| Formula | Space group | Theory | Remark | Predicted smallest same-k valence-to-conduction gap with SOC [eV] |
|---|---|---|---|---|
| KAl(SO4)2 | P-3m1 | ML-HSE06 hybrid DFT | - | 7.61 |
| KNa3TaIO6 | C2/m | ML-r2SCAN meta-GGA | - | 2.70 |
| In2BiP | R-3 | ML-HSE06 hybrid DFT | - | 0.12 |
| CuSi2AgO6 | P4/mbm | ML-r2SCAN meta-GGA | - | 0.70 |
| Ho(TeO3)Br | Pnma | ML-HSE06 hybrid DFT | 4f levels left out | 4.90 |
| MgGa2SnN4 | Pc | ML-r2SCAN meta-GGA | - | 1.78 |
| C2H5ClN6PbS | P2_1/c | ML-r²SCAN+rVV10 | - | 3.17 |
| Ac2Ce9Ag3Ge3S24 | P-1 | ML-r²SCAN+rVV10 | - | 0.57 |